Properties predicted by machine learning:

Task: estimate the ML-HSE06 result for a-Si31.8Ti4.7O44.4N19 (remark: a learned potential made the glass).
Answer: predicted bandgap with tail states 3.14 eV

Task: estimate the ML-r²SCAN+rVV10 result for the TaInF8 (011) surface in Pnma.
Answer: valence band maximum below the vacuum level 10.27 eV

Task: estimate the ML-r2SCAN result for Cd4Ti9Zr3C7 in C2/m.
Answer: Drude plasma frequency 2.66 eV

Q: What does ML-r²SCAN+rVV10 give for the Al4As2Se3 (100) surface in P21?
A: The specific surface energy is 0.67 J/m2.